Formula & Symmetry & Functional & Isochoric specific heat at 298 K [J/(g K)] \\
\hline
Ge1 La3 Li1 Se7 & P6$_3$ & ML-r2SCAN+rVV10 & 0.27 \\
La5CuSi3 & P63/mcm & ML-r2SCAN+rVV10 & 0.26 \\
ordered K$_{0.75}$Li$_{0.25}$Au & Pnma & ML-DFT-r2SCAN & 0.21 \\
As2 K2 Te1 Zn1 & P2$_1$ & ML-r2SCAN+rVV10 & 0.34 \\
La3 O18 Sm1 Ti4 Zr2 & P3m1 & ML-DFT-r2SCAN & 0.44 \\
Ni2In3S & Pm & ML-DFT-r2SCAN & 0.29 \\
Ca5Cu2O8 & I4/mmm & ML-DFT-r2SCAN & 0.66 \\
Bi1 Na4 O8 Y3 & R$\bar{3}$m & ML-DFT-r2SCAN & 0.48 \\
B3 Pd4 & Pnma & ML-DFT-r2SCAN & 0.31 \\
Mn1 Ta7 & I4/mmm & ML-DFT-r2SCAN & 0.14 \\
O6 Sr2 Ta1 W1 & P2$_1$/c & ML-r2SCAN+U & 0.31 \\
Al1 Hg1 In1 Se3 Te1 & P1 & ML-r2SCAN+rVV10 & 0.23 \\
F12 S2 Sr1 & Pnnm & ML-r2SCAN+rVV10 & 0.75 \\
Mn1 Mo1 Ru1 Zr1 & F$\bar{4}$3m & ML-DFT-r2SCAN & 0.27 \\
Ge1 Lu1 S7 Sc3 & P6$_3$ & ML-DFT-r2SCAN & 0.45 \\
Ce1 N2 Re2 Si1 & P$\bar{4}$m2 & ML-DFT-r2SCAN & 0.21 \\
ordered Zn$_{0.75}$Cd$_{0.25}$Te & P$\bar{4}$3m & ML-DFT-r2SCAN & 0.24 \\
zirconium pyroarsenate & Fddd & ML-r2SCAN+rVV10 & 0.50 \\
Mg1 N2 O8 Sn1 & C2/m & ML-DFT-r2SCAN & 0.62 \\
SrMgF4 & C2/c & ML-r2SCAN+rVV10 & 0.69 \\
O6 Ti2 Zr1 & C2/m & ML-DFT-r2SCAN & 0.59 \\
RbScTe4 & P4/nbm & ML-r2SCAN+rVV10 & 0.23 \\
AgSnCl3 & R3m & ML-r2SCAN+rVV10 & 0.36 \\
PbP2Se6 & P1 & ML-r2SCAN+rVV10 & 0.27 \\
Tl3Ni2Br9 & P63/mmc & ML-r2SCAN+U+rVV10 & 0.24 \\
actinium oxide & R$\bar{3}$c & ML-DFT-r2SCAN & 0.23 \\
Ba3 Ra3 Se1 Te5 & P$\bar{1}$ & ML-r2SCAN+rVV10 & 0.17 \\
Ag1 Cs2 F12 Fe1 Ti2 & P$\bar{1}$ & ML-r2SCAN+U & 0.52 \\
Ir1 O6 Pt2 & C2/m & ML-DFT-r2SCAN & 0.24 \\
Co1 O6 Y2 Zr1 & P2$_1$/c & ML-r2SCAN+U & 0.47 \\
Ca1 La3 Mg3 O10 Sc1 & P4/n & ML-DFT-r2SCAN & 0.49 \\
Br3 Cs3 F3 K1 Mg1 & P6$_3$/mmc & ML-r2SCAN+rVV10 & 0.34 \\